Predictions of a model fitted to DFT for possibly hypothetical materials (not simulated directly).

the AlGaAs2 (100) [zincblende (110)]/CaCO3 (10-11) interface was studied in ML-r2SCAN+rVV10 (remark: this method failed a lab check), where its work of separation equals 0.77 J m⁻².
Within ML-r2SCAN+rVV10, P4/nmm HfSiS(001) on P-421m BaSe3(001) (remark: this method failed a lab check) is found to have a work of separation of 0.26 J m⁻².